{"compound": "Ag alloyed with Tc (T = 600 K)", "method": "ML-DFT (r2SCAN)", "free energy change per solute atom on segregation from the bulk to grain boundaries [eV]": -0.04}
{"compound": "(33-1) Al1 As12 Ga3 In8 surface", "space_group": "#1", "method": "ML-DFT (r2SCAN)", "γ_surf [J m-2]": 0.62}